- (10-14)-oriented C2Ca3O surface (P-3m1): an ML model of the study of adsorption in HSE06+D4 (starting from r2SCAN's structures) H2O adsorption energy (HSE06+D4) -1.0 eV
- (100)-oriented C4HfTa5 surface (C2/m): ML-RPBE NH2 adsorption energy (RPBE) -1.5 eV
- (100)-oriented Bi7Mg3Ni surface (Pnma): ML-RPBE RPBE-calculated nitrogen adsorption energy ΔE_N* 0.8 eV
- (101)-oriented AlPd2Sr surface (Pmna): ML-RPBE CO adsorption energy (RPBE) -1.0 eV